Estimated by a model fitted to DFT

According to ML-estimated r2SCAN+rVV10, a film of FeSi-type PdGa (111) on trigonal HfS2 (0001) (remark: this method failed a lab check: work of separation) has an interface separation energy of 0.96 J m-2.
According to ML-estimated r2SCAN+rVV10, a film of orthorhombic LaRh (010) on cubic Na2Se (110) (remark: this method failed a lab check: work of separation) has an interface separation energy of 0.59 J m-2.
According to ML-estimated r2SCAN+rVV10, a film of L12 Ni3Si (110) on cubic V3Sb (110) has an interface separation energy of 6.29 J m-2.
According to ML-estimated r2SCAN+rVV10, a film of cubic Laves phase MgCu2 (100) on tetragonal Fe2B (001) has an interface separation energy of 3.18 J m-2.
According to ML-estimated r2SCAN+rVV10, a film of hexagonal LaZn5 (10-10) on cubic BaO (100) (remark: this method failed a lab check: work of separation) has an interface separation energy of 0.93 J m-2.
According to ML-estimated r2SCAN+rVV10, a film of tetragonal Zr3Te (110) on cubic GaAs (110) (remark: this method failed a lab check: work of separation) has an interface separation energy of 3.26 J m-2.
At the ML-estimated r2SCAN+rVV10 level, a film of hexagonal AuSn (10-10) on hexagonal C (0001) shows an interface separation energy of 0.33 J m-2.
According to ML-estimated r2SCAN+rVV10, a film of CuAu-type NbIr (110) on D03-ordered Fe3Al (110) has an interface separation energy of 4.78 J m-2.
According to ML-estimated r2SCAN+rVV10, R-3c AlF3(01-12) on P63/mmc BaAgSb(10-10) has an interface separation energy of 0.36 J m-2.
According to ML-estimated r2SCAN+rVV10, a film of hexagonal Sm (0001) on orthorhombic TcP3 (100) (remark: this method failed a lab check: work of separation) has an interface separation energy of 3.05 J m-2.
At the ML-estimated r2SCAN+rVV10 level, a film of hexagonal ZrNi3 (0001) on α-Ta (110) shows an interface separation energy of 4.62 J m-2.
At the ML-estimated r2SCAN+rVV10 level, a film of sulvanite-type Cu3TaTe4 (100) on cubic AlSb (100) shows an interface separation energy of 0.9 J m-2.
At the ML-estimated r2SCAN+rVV10 level, Pm-3m LiTl(110) on Cmc21 Si2N2O(110) (remark: this method failed a lab check: work of separation) shows an interface separation energy of 1.86 J m-2.
According to ML-estimated r2SCAN+rVV10, I4/mmm Pa(110) on Fd-3m MgCu2(110) has an interface separation energy of 3.32 J m-2.
According to ML-estimated r2SCAN+rVV10, a film of marcasite-type NiSb2 (010) on rhombohedral Sr2NBr (10-11) (remark: this method failed a lab check: work of separation) has an interface separation energy of 0.53 J m-2.
At the ML-estimated r2SCAN+rVV10 level, a film of cubic MgAu (111) on rhombohedral Ni3S2 (21-31) shows an interface separation energy of 1.43 J m-2.
At the ML-estimated r2SCAN+rVV10 level, a film of tetragonal CrO2 (100) on B2 NdZn (110) shows an interface separation energy of 3.21 J m-2.
At the ML-estimated r2SCAN+rVV10 level, a film of rhombohedral Bi (01-15) on tetragonal FePd (101) shows an interface separation energy of 1.77 J m-2.
At the ML-estimated r2SCAN+rVV10 level, Ibam SiSe2(100) on F-43m CdSe(100) shows an interface separation energy of 0.21 J m-2.
At the ML-estimated r2SCAN+rVV10 level, a film of face-centered cubic Pt (110) on monoclinic PbTi3O7 (100) (remark: this method failed a lab check: work of separation) shows an interface separation energy of 1.06 J m-2.
According to ML-estimated r2SCAN+rVV10, a film of L21 Co2MnGe (100) on cubic ZrN (100) has an interface separation energy of 3.12 J m-2.
At the ML-estimated r2SCAN+rVV10 level, a film of hexagonal NbN (10-10) on cubic TmAu (111) shows an interface separation energy of 2.49 J m-2.
According to ML-estimated r2SCAN+rVV10, Fm-3m Rh(100) on Pm-3m SmRh(100) has an interface separation energy of 4.6 J m-2.
According to ML-estimated r2SCAN+rVV10, a film of orthorhombic Pd3S (110) on wolframite-type ZnWO4 (010) (remark: this method failed a lab check: work of separation) has an interface separation energy of 0.8 J m-2.